SrSc2O4 (Pnma), Rb on Sr's site, in the growth that favours it most by ML-r²SCAN with HSE06 band edges (remark: further charges may be stable) → formation energy with the Fermi level at midgap 0.2 eV
Sr2PbO3F2 (P4/nmm, tetragonal), S incorporated on the F sublattice, at the defect's most favorable μ limit by ML-r²SCAN with HSE06 band edges (remark: further charges may be stable) → formation energy with the Fermi level at midgap 3.3 eV
Sb2Se3 (C2/m, monoclinic), Te incorporated on the Sb sublattice, at the defect's most favorable μ limit by ML-r²SCAN+rVV10 with HSE06 band edges (remark: further charges may be stable) → formation energy with the Fermi level at midgap 0.5 eV
La4Zr3O12 (P1, triclinic), H at an interstitial site, at the defect's most favorable μ limit by ML-r²SCAN with HSE06 band edges (remark: further charges may be stable) → formation energy with the Fermi level at midgap 0.5 eV
HgCa(CO3)2 (Pmc21), N on O's site, in the growth that favours it most by ML-r²SCAN with HSE06 band edges (remark: further charges may be stable) → formation energy with the Fermi level at midgap 4.1 eV
ZnTe (P63mc), interstitial I, in the growth that favours it most by ML-r²SCAN+rVV10 with HSE06 band edges (remark: further charges may be stable) → formation energy with the Fermi level at midgap 3.2 eV
ordered CaSe0.2S0.8 (C2/m, monoclinic), Mn incorporated on the Ca sublattice, at the defect's most favorable μ limit by ML-r²SCAN with HSE06 band edges (remark: further charges may be stable) → formation energy with the Fermi level at midgap 0.3 eV
La4N3P (P-43m, cubic), Mg incorporated on the La sublattice, at the defect's most favorable μ limit by ML-r²SCAN+rVV10 with HSE06 band edges (remark: further charges may be stable) → formation energy with the Fermi level at midgap 1.7 eV